Within ML-r²SCAN+rVV10, TlSmP2Se6 [P21] is found to have an effective mass of electrons of 1.16 mₑ.

UCeK2N4 [P2/m, no. 10] was studied in ML-HSE06, where its predicted band gap equals 2.43 eV.

A (011)-oriented surface of Zn2Sb5 [Cccm, no. 66] was studied in an ML model of the study of adsorption in HSE06+D4 (starting from r²SCAN's structures), where its HSE06-D4 adsorption energy of CO equals -0.37 eV.

Ag6Li3Sb2As4 [P-6m2, no. 187] was studied in ML-r²SCAN+rVV10, from the Fermi surface, where its mean plasma energy ħω_p equals 3.66 eV.